Surrogate-model predictions

Calculations on a complex of the Co_i defect and Co at an interstitial site at nearest-neighbour separation in diamond cubic Si with ML-estimated HSE06 (remark: shallow levels aren't counted) yield a distance of the +2/+1 level below the conduction band of 0.5 eV. With ML-HSE06, we obtain for one Sc atom in place of a host In atom and a single Zr atom replacing In side by side in bixbyite In2O3 (Ia-3) (remark: shallow levels aren't counted) a transition level below conduction band (+2/+1) of 2.5 eV. Calculations on a complex of one Mg atom in place of a host Zr atom and an interstitial C atom at nearest-neighbour separation in monoclinic ZrO2 with surrogate HSE06 (remark: shallow levels aren't counted) yield a depth of the +4/+2 level below the CBM of 4.8 eV.